Predictions of a model fitted to DFT for real and hypothetical materials.

At the ML-DFT-r2SCAN level, Hg in Pt at 450 K shows a grain-boundary segregation free energy ΔG_seg of -0.37 eV.
According to ML-r2SCAN+rVV10, a-In0.41Ge0.33Sn0.15Ga0.11Ox (remark: a learned potential made the glass) has a density (d) of 5.89 g/cm3.
At the ML-DFT-HSE06 level, a-Se0.36Te0.34Sb0.3 (remark: a learned potential made the glass) shows an estimated electronic gap not counting tail states of 1.31 eV.
According to ML-r2SCAN+U, Co2P4O13 (space group C2) has a bulk modulus K of 61 GPa.
According to ML-r2SCAN+rVV10 with HSE06 band edges, CoAl(110)/Si-terminated La2SiO5(010) has an n-type SBH of 2.18 eV.
According to ML-r2SCAN+rVV10, KUBr6 (space group R-3) has a valence-band hole effective mass of 10.6 m₀.
At the ML-r2SCAN+rVV10 with HSE06 band edges level, a rock-salt NaH(100)/rhombohedral MgAl2Se4(0001) heterostructure shows a ΔEv (film relative to the substrate) of 0.32 eV.
At the ML-r2SCAN+rVV10 with HSE06 band edges level, Fm-3m Au(111) on F-43m SiGe(110) (remark: this method failed a lab check) shows an n-type SBH of 0.82 eV.
According to ML-r2SCAN+rVV10, yttrium oxyorthogermanate (space group Pnma) has a bulk modulus K of 163 GPa.
At the ML-DFT-r2SCAN level, the ScZn8Si7N16 (103) surface (space group I-4) shows a γ_surf of 2.07 J m-2.
According to ML-DFT-r2SCAN, MgBeGeTiN4 (space group Pc) has a shear elastic modulus of 87 GPa.
According to ML-DFT-r2SCAN, a-Sn0.55Si0.32Ga0.09Zn0.04Ox (remark: a learned potential made the glass) has a static dielectric constant of 10.3.